Rough figures, taken from calculations and perturbed at random

According to approximate HSE06, the Ba–Ti complex (Ba_Hf–Ti_Hf) in monoclinic hafnium(IV) oxide in P2_1/c, monoclinic (remark: the host may rearrange around Ba_Hf–Ti_Hf(0)) has a trap level Et − Ev (0/-2) of 1.93 eV.

At the approximate HSE06 level, the Mg–vacancy complex (Mg_Zr–V_O) in monoclinic zirconium(IV) oxide in P2_1/c, monoclinic shows a trap level Et − Ev (-1/-2) of 4.74 eV.